formula	symmetry	method	shear elastic modulus [GPa]
monoclinic Gd1 I9 La2 O27	#6	ML-r2SCAN+U	22.7